Neural-network predictions for materials that may not exist (not calculations)

intermetallic Mn6In6Ga9Co4 (Cmce); ML-r2SCAN; ρλ: 26.9 ×10⁻¹⁶ Ω m²
intermetallic Mg3Cu2PtAu3 (P2); ML-r2SCAN; ρλ: 13.5 ×10⁻¹⁶ Ω m²
intermetallic Sr2NiRhZn6 (Fm-3m); ML-r2SCAN; ρλ: 21.2 ×10⁻¹⁶ Ω m²
Sr5CaZn11Pd8 (Pmmm); ML-r2SCAN; ρλ: 18.1 ×10⁻¹⁶ Ω m²
CoTcC (P4/nmm); ML-r2SCAN+rVV10; ρλ: 12.6 ×10⁻¹⁶ Ω m²
intermetallic Hf4Au3Nb (Pmm2); ML-r2SCAN; ρλ: 15.6 ×10⁻¹⁶ Ω m²
Pd5MnSb2 (palladium manganese antimonide) (I4/mcm); ML-r2SCAN; ρλ: 17.9 ×10⁻¹⁶ Ω m²
Ti8As3 (titanium arsenide) (C2/m); ML-r2SCAN; ρλ: 29.3 ×10⁻¹⁶ Ω m²
ordered Y5Sb1.5As1.5 (P-62m); ML-r2SCAN; ρλ: 28.6 ×10⁻¹⁶ Ω m²
TmNi2Zn2 (I4/mmm); ML-r2SCAN; ρλ: 11.1 ×10⁻¹⁶ Ω m²
intermetallic Hf4RuRh3 (Pmmm); ML-r2SCAN; ρλ: 9.1 ×10⁻¹⁶ Ω m²
PbTi2C MAX phase; ML-r2SCAN; ρλ: 12.7 ×10⁻¹⁶ Ω m²